Approximate values from a learned model for real and hypothetical materials:

tetragonal Ag2CdSiS4 in I-42m / ML-r²SCAN+rVV10 / maximum longitudinal phonon frequency at the Gamma point 535 cm-1
tetragonal Ca2Pd3AuAl4 in P-4m2 / ML-r2SCAN / small-sphere absorption in water over the 700–1350 nm range 3.11 μm²/μm³